README: all listed values are machine-learned estimates of what the stated method would give and should not be cited as calculations or measurements. Some random noise has been added.

Method: estimated HSE06; property: total neutral-cluster binding energy; structure: a cluster of three Mg and one As substituted next to a vacancy in Ge (Fd-3m); value: about 4.17 eV.
If you need the pair binding energy (neutral charge states, negative if unbound) for substitutional Sr on the Si site and one Zn atom in place of a host Si atom on neighbouring sites in SiGe (F-43m), estimated HSE06 gives about 0.9 eV.
Method: estimated HSE06; property: defect binding energy (pair and separate parts all uncharged, positive means bound); structure: an extra Mn atom between lattice sites with the Mn_Ge substitutional defect as its nearest neighbour in SiGe (F-43m); value: 2.1 eV.
The estimated r2SCAN result for the energy of segregation (dopant at the optimal interface site minus dopant in the semiconductor) of the Cr_i defect at the YZn3 (relaxed from COD 2106397)/Si(110) interface (remark: an idealized interface) is about -1.5 eV.
The estimated r2SCAN result for the segregation energy (best interface site versus semiconductor bulk, negative values favour pile-up) of the WGe2 (MoSi2 type)/Ge(111) heterointerface hosting interstitial F (remark: an idealized interface) is -0.46 eV.
As for a single S atom replacing Si at the interface that Si(001) forms with amorphous Ta0.7La0.3O2.2 (remark: an idealized interface; a learned potential made the glass), the interfacial segregation energy with estimated r2SCAN comes out at -1.44 eV.
Within the estimated HSE06 approximation, the interstitial trapping energy (energy before capture minus energy after, neutral charge states throughout) for germanium containing an extra B atom between lattice sites attached to a complex of one vacancy and two S on adjoining lattice sites takes the value about 2.9 eV.
The estimated r2SCAN+rVV10 work of separation (relaxed, with the impurity staying on whichever surface gives the lower energy) for the Pd(001)-on-polar orthorhombic hafnia-type ZrO2(110) interface carrying 10.8 atoms of F per square nanometre (remark: this method failed a lab check: a work of adhesion's change between two substrates) is about 1.97 J/m².
As for the first-neighbour pair formed by the P_Si substitutional defect and interstitial Na in SiGe, ordered as zinc blende (the real alloy is random), the neutral-pair binding energy (positive when the pair is more stable than its separate neutral parts) with estimated HSE06 comes out at about 1.0 eV.
Modelling Sn at a site normally held by Si at the interface that Si(001) forms with Mo (remark: an idealized interface) with estimated r2SCAN, one finds that the interface segregation energy is about -0.3 eV.
